Rough figures, taken from calculations and perturbed at random.

When Cr-doped Ag at 500 K is treated with approximate r2SCAN, the lowest site segregation energy ΔE_seg is about 0.0 eV.
The upper limit of the migration energy for three-dimensional diffusion that approximate r2SCAN assigns to vanadium migration by the interstitial mechanism in HfO2 (Pca21, polar orthorhombic, charge +5) is about 2.62 eV.
The approximate HSE06 number for the binding energy Eb (positive = bound) for Mg_Hf× + Y_Hf′ ⇌ (Mg_Hf-Y_Hf)′ of the Mg–Y complex (Mg_Hf–Y_Hf) in HZO (Pc, #7, ordered alloy) (remark: Mg_Hf–Y_Hf can rearrange into a lower defect; the host may rearrange around Mg_Hf(0)) is 0.99 eV.
When Pt in Ni at 550 K is treated with approximate r2SCAN, the lowest site segregation energy ΔE_seg is about -0.83 eV.
For the band offset shift (In₀.₂₅Ga₀.₇₅N − GaN) of As incorporated on the N sublattice at the In₀.₂₅Ga₀.₇₅N-on-GaN(0001) interface (at a coverage of 0.71 × 10¹⁴ atoms cm⁻²), approximate r2SCAN yields -0.03 eV.
Within approximate r2SCAN, the unrelaxed Wad for amorphous HfO₂ with a PtZn metal gate (remark: a learned potential made the glass) comes to about 1.7 J/m².
Within approximate r2SCAN (VASP, relaxed), the bulk-to-site segregation energy for arsenic incorporated interstitially in an amorphous Ti₀.₅₀(Si,Ge)0.50 film contacting Si₀.₅Ge₀.₅ (site 3 of sample 17, with 3 titanium, 2 germanium and 2 silicon neighbors) comes to about -0.53 eV.
Based on approximate r2SCAN+rVV10 with HSE06 band edges, the conduction band discontinuity ΔEc (positive if higher in MoSTe) for MoSTe/PdSe₂ bilayer is estimated at 0.4 eV.
The approximate HSE06 functional places the binding energy Eb (positive = bound) for neutral pair from neutral constituents for Zr on Si's site next to interstitial H in α-quartz SiO2 (P3221) at -0.2 eV.
The short answer is that the approximate HSE06 transition level ε(-/2-) measured down from the CBM for the C–Zn complex (C_O–Zn_Al) in corundum (alumina) (remark: C_O–Zn_Al(-2) is lower with its parts further apart) is 3.1 eV.
Turning to Zn migration by the interstitial mechanism in AlN (P63mc, wurtzite, charge 0), the approximate HSE06 Em in the (0 0 1) plane amounts to 0.3 eV.
Modelling the C–Ga complex (C_O–Ga_Si) in alpha-quartz silica (P3₂21, #154) (remark: C_O–Ga_Si(+1) has rearranged away from the named sites; C_O–Ga_Si can rearrange into a lower defect) with approximate PBE0, one finds that the transition level ε(+/0) measured from the VBM is 4.27 eV.
Here the segregation energy from bulk Si₀.₅Ge₀.₅ for an interstitial Li atom at the Si₀.₅Ge₀.₅-on-Si(001) interface (at a coverage of 1.69 × 10¹⁴ atoms cm⁻²) (remark: the alloy is an ordered stand-in) is given by approximate HSE06 as -0.02 eV.
The W_sep that approximate r2SCAN+rVV10 assigns to I4/m Nb5Se4(110) on P63/mmc NiAs(10-10) is 1.04 J/m².
Result for Cl on O's site next to Y on Al's site in α-Al2O3 (R-3c), approximate r2SCAN level, ΔE relative to the closest pair (lowest found, q = +1, d = 3.56 Å): about 0.29 eV.
